# Predictions of a model fitted to DFT for real and hypothetical materials

compound & symmetry & system & functional & remark & result \\
\hline
Ac2 Ba1 N8 Ta2 Ti6 & Pmmm, orthorhombic & - & ML-r²SCAN & without LO-TO splitting & top zone-centre optical mode 700 1/cm \\
1L-MoS$_2$ covered by Al$_{0.5}$Si$_{0.5}$O$_{0.39}$N$_{0.91}$ & - & - & ML-r²SCAN with hybrid band edges & a learned potential made the glass; this method failed a lab check & conduction-band edge of Al$_{0.5}$Si$_{0.5}$O$_{0.39}$N$_{0.91}$ above that of MoS$_2$ 1.89 eV \\
In$_{0.1875}$Al$_{0.8125}$As$_{0.9375}$P$_{0.0625}$–In$_{0.125}$Al$_{0.875}$N$_{0.625}$Sb$_{0.375}$ heterointerface, coherently strained to (001)-oriented InAs & - & - & ML-HSE06 with spin–orbit coupling & this method failed a lab check & valence-band edge of In$_{0.1875}$Al$_{0.8125}$As$_{0.9375}$P$_{0.0625}$ above that of In$_{0.125}$Al$_{0.875}$N$_{0.625}$Sb$_{0.375}$ -0.03 eV \\
Sb & R-3m & dilute Al solute & ML-r²SCAN+rVV10 & - & solution energy relative to the elemental solute 0.34 eV \\